ML-r2SCAN gives orthorhombic LaIr2In3 in Cmcm an interband ε2 (5 eV) of 9.5.
ML-r2SCAN gives Sc4Rh2CuPd in R-3m an interband ε2 (5 eV) of 12.6.
ML-r2SCAN predicts that monoclinic Ca3V12Fe2Sn12B6 in C2/m has an interband ε2 (5 eV) of 10.8.
ML-r2SCAN gives rhombohedral In2Pt6AlB in R-3m an interband ε2 (5 eV) of 7.18.
ML-r2SCAN predicts that rhombohedral Ca3La16Sn6Pd3 in R-3 has an interband ε2 (5 eV) of 6.77.
ML-r2SCAN predicts that orthorhombic Y2Pd4Ge5 in Fmmm has an interband ε2 (5 eV) of 8.45.
ML-r2SCAN gives ZrAgGaAl in Pmmm an interband ε2 (5 eV) of 11.3.
ML-r2SCAN predicts that orthorhombic Sr2PdPt3 in Pmm2 has an interband ε2 (5 eV) of 5.20.
ML-r2SCAN gives hexagonal HfAg6Ni in P-6m2 an interband ε2 (5 eV) of 5.67.
ML-r2SCAN predicts that monoclinic Sc2CoSi3 in Cm has an interband ε2 (5 eV) of 11.1.
ML-r2SCAN gives tetragonal CaLa4MgIn5Cu8 in I4mm an interband ε2 (5 eV) of 6.87.
ML-r2SCAN+rVV10 predicts that Y4Bi2PSe in R3m has an interband ε2 (5 eV) of 8.41.
ML-r2SCAN gives tetragonal HfZr2Sn6P3Ru12 in I4/mmm an interband ε2 (5 eV) of 12.5.
ML-r2SCAN gives trigonal Mg3TiZn8GaTc in P-3m1 an interband ε2 (5 eV) of 6.24.
ML-r2SCAN gives tetragonal MgTi2Pt2SeZn2 in P-4m2 an interband ε2 (5 eV) of 10.4.
ML-r2SCAN+rVV10 predicts that rhombohedral Sb2BiAs in R-3m has an interband ε2 (5 eV) of 1.28.
ML-r2SCAN gives monoclinic Sr2RhFe2 in C2/m an interband ε2 (5 eV) of 3.40.
ML-r2SCAN gives tetragonal Pd4Ag3Sn in I4/mmm an interband ε2 (5 eV) of 5.11.
ML-r2SCAN predicts that tetragonal ScTiZn8Pd4 in P4/mmm has an interband ε2 (5 eV) of 7.28.
ML-r2SCAN predicts that C14 W2Co3Si has an interband ε2 (5 eV) of 10.9.
ML-r2SCAN predicts that orthorhombic Sc2IrMgZn4 in Amm2 has an interband ε2 (5 eV) of 7.60.
ML-r2SCAN gives Sc5As4Se in R3m an interband ε2 (5 eV) of 8.6.
ML-r2SCAN predicts that Ni8Zn2Pd in P-4m2 has an interband ε2 (5 eV) of 5.99.
ML-r2SCAN gives Ni7Ti5 in Cmmm an interband ε2 (5 eV) of 9.1.
ML-r2SCAN gives monoclinic Rh4As3 in C2/m an interband ε2 (5 eV) of 9.5.
ML-r2SCAN gives monoclinic Er10Ru10N19 in Cm an interband ε2 (5 eV) of 6.44.
ML-r2SCAN predicts that tetragonal Pd5SnMn in P4/mmm has an interband ε2 (5 eV) of 5.55.
ML-r2SCAN gives Sc4Ir5Ti in P4/mmm an interband ε2 (5 eV) of 16.9.
ML-r2SCAN gives trigonal Y7TiGe2Pd2O9 in P3m1 an interband ε2 (5 eV) of 3.73.
ML-r2SCAN+rVV10 predicts that rhombohedral SrCaRhGa in R3m has an interband ε2 (5 eV) of 2.35.
ML-r2SCAN gives hexagonal Ta2Ir5Si in P-62m an interband ε2 (5 eV) of 15.6.
ML-r2SCAN predicts that trigonal CdPdAsO6 in P-3m1 has an interband ε2 (5 eV) of 5.12.